Neural-network predictions for possibly hypothetical materials

[an ML model of a dielectric-dependent hybrid+SOC] PbHfO3/PbHf0.75Sn0.25O3 interface, pseudomorphic on La0.5Y0.5ScO3(001) (remark: this method failed a lab check): conduction band offset ΔE_c (positive if lower in the first layer) = -0.22 eV
[ML-r2SCAN+rVV10] Rb2MgGeTe4 (space group C2/c, no. 15), (0 0 1) face: ionization potential = 4.61 eV
[ML-r2SCAN+rVV10] MgInGeP3 (space group Cm, no. 8) (remark: without LO-TO splitting): highest-frequency Γ mode without LO–TO splitting = 397 1/cm
[ML-r2SCAN+rVV10 with HSE06 band edges] trigonal TiS2(0001)/6H SiC(0001)B junction: valence band offset ΔE_v (positive if lower in the substrate) = 0.76 eV
[ML-RPBE] B5O3N3 (space group Ama2, no. 40), (1 1 1) face: hydrogen adsorption energy calculated with the RPBE functional = 0.49 eV
[ML-hybrid DFT (HSE06)] Ag2ScGaF6 (space group C2/m, no. 12): high-frequency dielectric constant = 3.04
[ML-r2SCAN with HSE06 band edges] Ga7AlO12 (space group P-1), Al on Ga's site, in the growth that favours it most (remark: further charges may be stable): formation energy (E_F = E_g/2) = -0.07 eV
[ML-r2SCAN with HSE06 band edges] 6H-SiC(0001)/Ni3B interface (remark: this method failed a lab check): barrier height Φ_Bn = 1.16 eV